Estimates for ideal, clean interfaces

When cubic LaZn(111)/MoSi2-type OsAl2(110) is calculated with surrogate r²SCAN+rVV10 (remark: this method failed a lab check: work of separation), the work of interfacial separation is 2.7 J/m^2.
We ran surrogate r²SCAN+rVV10 on tetragonal Nb4N5(001)/cubic RhSi(100) and found that its work of interfacial separation is 2.1 J/m^2.
When P213 RhSi(111) on Pm-3m TmIn3(111) is calculated with surrogate r²SCAN+rVV10, the work of interfacial separation is 3 J/m^2.
We ran surrogate r²SCAN+rVV10 on cubic NbO(100)/cubic SrMg(100) and found that its work of interfacial separation is 2.5 J/m^2.
When fcc Rh(100)/β-Mo2N(001) is calculated with surrogate r²SCAN+rVV10, the work of interfacial separation is 4.3 J/m^2.
We ran surrogate r²SCAN+rVV10 on orthorhombic CaSO4(001)/tetragonal Cu2ZnSiTe4(103) and found that its work of interfacial separation is 0.3 J/m^2.
We ran surrogate r²SCAN+rVV10 on P4/mbm Nb3Si2(100) on P213 OsSi(110) (remark: this method failed a lab check: work of separation) and found that its work of interfacial separation is 4.7 J/m^2.
When tetragonal TiAl3(112)/tetragonal Zr2Ni(101) is calculated with surrogate r²SCAN+rVV10, the work of interfacial separation is 3.2 J/m^2.
When hexagonal Hf2S(0001)/tetragonal Ba2Nb5O9(001) is calculated with surrogate r²SCAN+rVV10, the work of interfacial separation is 2.8 J/m^2.
We ran surrogate r²SCAN+rVV10 on cubic MgAu(111)/trigonal Mg4Ta2O9(0001) (remark: this method failed a lab check: work of separation) and found that its work of interfacial separation is 0.9 J/m^2.
When cubic YMg(110)/orthorhombic YCuS2(100) is calculated with surrogate r²SCAN+rVV10 (remark: this method failed a lab check: work of separation), the work of interfacial separation is 1.3 J/m^2.
We ran surrogate r²SCAN+rVV10 on orthorhombic ZrSi(010)/C15 LuIr2(111) and found that its work of interfacial separation is 4.2 J/m^2.